Surrogate-model predictions

[ML-predicted r²SCAN+rVV10] R-3c PrAlO3(0001) on Pnma LaGaO3(110): work of separation = 2.9 J m-2
[ML-predicted r²SCAN+rVV10] Fm-3m Ca(110) on Fm-3m CeO2(111) (remark: this method failed a lab check: work of separation): work of separation = 1.9 J m-2
[ML-predicted r²SCAN+rVV10] trirutile magnesium bismuthate (110) grown on rhombohedral aluminum fluoride (101̄4): work of separation = 1.3 J m-2
[ML-predicted r²SCAN+rVV10] orthorhombic cesium lead bromide (010) grown on orthorhombic gold(III) oxide (110): work of separation = 1.2 J m-2
[ML-predicted r²SCAN+rVV10] tetragonal zirconia-type hafnium oxide (001)/lead(001) interface (remark: this method failed a lab check: a work of adhesion's change between two substrates): work of separation = 0.5 J m-2
[ML-predicted r²SCAN+rVV10] cubic Mo₃Ge(110) grown on tetragonal silver indium selenide (110) (remark: this method failed a lab check: work of separation): work of separation = 2.6 J m-2
[ML-predicted r²SCAN+rVV10] P42/nmc ZrO2(100) on Fd-3m C(110): work of separation = 1.6 J m-2
[ML-predicted r²SCAN+rVV10] orthorhombic copper germanium telluride (010) grown on monoclinic Ta₆S(101̄): work of separation = 2.1 J m-2
[ML-predicted r²SCAN+rVV10] cubic NiMnSb(110) grown on cubic SnF₃(100) (remark: this method failed a lab check: work of separation): work of separation = 0.7 J m-2
[ML-predicted r²SCAN+rVV10] fluorite-type PtIn₂(111) grown on tetragonal Si₃Ge(110) [diamond structure (100)] (remark: this method failed a lab check: work of separation): work of separation = 1.8 J m-2
[ML-predicted r²SCAN+rVV10] fcc gold(100) grown on hexagonal zirconium(101̄1): work of separation = 4 J m-2
[ML-predicted r²SCAN+rVV10] tetragonal BaNb₄O₆(100) grown on orthorhombic Ir₂Si(001): work of separation = 3.5 J m-2